These calculated values have been blurred a little, so none is exact

We ran approximate DFT-r2SCAN on Va_O-mediated N_O diffusion in monoclinic zirconia (space group P2_1/c, no. 14) (monoclinic, q = +1) and found that its migration barrier in the (1 0 0) plane is 1.99 eV.